Estimates, from a fitted model

compound | ML-estimated fundamental gap [electronvolts]
Cd0.15Zn2.85Sb2 0.53
NiHg2Br6 (C2/m) 2.60
KCd4Ga4.85In0.15Se12 2.20
InAs0.38Sb0.62 0.11
GdOSbS2 1.24
Sn0.37Ge0.63Se 0.96
ZnTe4SiAg2 1.60
BaGa0.9Al0.1SnH 0.50
Ti2CoCO6 2.26
Y0.97Lu0.03MnO3 1.31
RbYS1.7O0.3 3.85
Cs2Sn2Br3Cl2.85I0.15 (Pm-3m) 2.16
Hg6Fe25S27 0.97
LiLa3GeSe7 2.10
Sm3CoIr2O10 0.29
Te0.92As0.08O2 3.38
Sr1.92Ca0.08NiWO6 3.17
Mn2W3O8 1.67
NaGdP4O12 7.21
Si0.77Sn0.23 0.81
Ca2MgGe2O7 5.49
TiI4O12 3.40
Tl2SrGeSe4 1.62
Gd0.3Sm0.7CrO3 3.08